N2O3Zr3 (Cmcm, #63) was studied in ML-r²SCANh, of the electrons alone, at long wavelengths, where its refractive index equals 2.26.
Se22H28MgN2O10 (P-1) was studied in ML-r²SCAN+rVV10 shifted to the HSE06 gap, where its birefringence at 589 nm equals 0.47.
Sc5SnGe2 (I4/mcm) was studied in ML-r²SCAN, where its resistivity times mean free path equals 33.1 ×10⁻¹⁶ Ω m².
Within ML-r²SCAN, ordered ZnAs0.5P0.5 (Pca2_1, #29) is found to have a zero point energy of 33.6 meV/atom.